Estimates from a network trained on simulations

- amorphous Co₀.₅₁As₀.₂₅P₀.₀₇Te₀.₁₇: ML-r2SCAN+rVV10 (remark: a learned potential made the glass) formation energy -0.07 eV/atom
- amorphous silicon calcium boron oxynitride (Ca/(Si+Ca+B) = 0.36, B/(Si+Ca+B) = 0.19, N/(N+O) = 0.28): ML-r2SCAN+rVV10 (remark: a learned potential made the glass) formation energy -2.53 eV/atom
- amorphous Hf₀.₄₅B₀.₃₇P₀.₁₈: ML-DFT-r2SCAN (remark: a learned potential made the glass) formation energy -0.66 eV/atom
- amorphous Au42Ta30Hf28 oxide: ML-r2SCAN+rVV10 (remark: a learned potential made the glass) formation energy -2.54 eV/atom
- Fe₀.₆Zn₀.₁₂Y₀.₁₁P₀.₁₇ glass: ML-DFT-r2SCAN (remark: a learned potential made the glass) formation energy -0.19 eV/atom
- amorphous lanthanum zirconium oxynitride (Zr/(La+Zr) = 0.38, N/(N+O) = 0.22): ML-r2SCAN+rVV10 (remark: a learned potential made the glass) formation energy -3.21 eV/atom
- amorphous Ga₀.₅₇Sb₀.₁₅Te₀.₂₈: ML-r2SCAN+rVV10 (remark: a learned potential made the glass) formation energy -0.08 eV/atom
- amorphous P72Y21N7 oxide: ML-r2SCAN+rVV10 (remark: a learned potential made the glass) formation energy -2.66 eV/atom
- Zr₀.₅₆Pt₀.₃₃Al₀.₁₁ glass: ML-DFT-r2SCAN (remark: a learned potential made the glass) formation energy -0.76 eV/atom
- amorphous W₀.₆₈Li₀.₃₂O₂.₂: ML-r2SCAN+rVV10 (remark: a learned potential made the glass) formation energy -2.32 eV/atom
- amorphous Ta₀.₁₅Si₀.₇₁B₀.₁₄: ML-DFT-r2SCAN (remark: a learned potential made the glass) formation energy 0.20 eV/atom
- amorphous Mg₀.₁₈Te₀.₃₉Se₀.₂₆S₀.₁₇: ML-r2SCAN+rVV10 (remark: a learned potential made the glass) formation energy -0.30 eV/atom
- amorphous As₀.₀₄Sb₀.₀₉Te₀.₃₆Se₀.₅₁: ML-r2SCAN+rVV10 (remark: a learned potential made the glass) formation energy 0.04 eV/atom
- amorphous Al₀.₇₄Sn₀.₁₁Si₀.₀₉Na₀.₀₆O₁.₅₄: ML-r2SCAN+rVV10 (remark: a learned potential made the glass) formation energy -2.93 eV/atom
- amorphous As₀.₄₇Sb₀.₅₃: ML-r2SCAN+rVV10 (remark: a learned potential made the glass) formation energy 0.10 eV/atom
- amorphous Sb24Ge58Sn18: ML-r2SCAN+rVV10 (remark: a learned potential made the glass) formation energy 0.16 eV/atom